Estimated by a model fitted to DFT

According to surrogate HSE06, a nearest-neighbor pair of a Re atom occupying a Ge site and O on the Si site in SiGe, ordered as zinc blende (the real alloy is random) has a binding energy in the neutral charge state of 2.06 eV. At the estimated HSE06 level, Ca on Ga's site next to Ge on Ga's site in wurtzite GaN (P63mc) (remark: shallow levels aren't counted) shows a +1/0 level, VBM-referenced of 0.18 eV. According to ML-r2SCAN, Y_Sc with a neighbouring V_Sc carrying total charge -3 in Sc2O3 (bixbyite) has a long-range migration barrier of 2.77 eV. According to ML-predicted r2SCAN, interstitial carbon diffusion in Si (Fd-3m) (diamond-cubic, charge -2) has an activation energy for migration of 0.66 eV. According to ML-HSE06, the Fe_Zr-Mn_Hf pair in HfZrO4 (Pc) (an ordered alloy) (remark: shallow levels aren't counted) has a ε(+1/0) referenced to the valence band edge of 0.94 eV. At the estimated HSE06 level, the Be_i defect with Sr on the Si sublattice as its nearest neighbour in low quartz (SiO2) shows a binding energy when E_F lies at the conduction band's bottom of 1.11 eV. At the ML-estimated HSE06 level, the nearest-neighbour pair of one Zn atom in place of a host Ga atom and the Ba_Ga substitutional defect in monoclinic Ga2O3 (remark: shallow levels aren't counted) shows a transition level below conduction band (+1/0) of 3.4 eV. At the ML-estimated HSE06 level, the Na_C-Te_C complex in 3C-SiC shows a binding energy (attraction positive) for Na_C(-1) + Te_C(+2) → Na_C–Te_C(+1) of 1.43 eV. According to ML-HSE06, Li on Zr's site next to W on Zr's site in monoclinic ZrO2 has a binding energy (positive if they attract) (Li_Zr(-3) + W_Zr(+2) → Li_Zr–W_Zr(-1)) of 1.62 eV. At the ML-predicted HSE06 level, Li on the W sublattice directly beside As substituting for Se in 2H-WSe2 shows a charge-neutral pair binding energy of 0.99 eV. According to surrogate HSE06, C on As's site next to interstitial Cl in zinc-blende GaAs has a binding energy (Fermi level at the conduction band's bottom) of -0.02 eV. At the surrogate HSE06 level, C on Ga's site next to In on Ga's site in zinc-blende GaP shows a E_B (neutral) of 0.23 eV. At the surrogate HSE06 level, the nearest-neighbour configuration of Si occupying one B site and an interstitial Cu atom in h-BN (P63/mmc) (remark: shallow levels aren't counted) shows a ε(+1/0) referenced to the valence band edge of 2.5 eV. At the estimated HSE06 level, a single P atom replacing Hf adjacent to the P_O substitutional defect in monoclinic HfO2 (P21/c) (remark: shallow levels aren't counted) shows a ε(+4/0) − E_V of 2.38 eV. According to ML-estimated r2SCAN, migration of interstitial W in Al2O3 (R-3c) (corundum, charge +6) has a migration barrier of 4.24 eV. According to surrogate HSE06, P substituting for O paired with a single K atom replacing Sn at nearest-neighbour distance in alpha-SnO (P4/nmm) (remark: shallow levels aren't counted) has a position of the -1/-2 level above the VBM of 0.58 eV.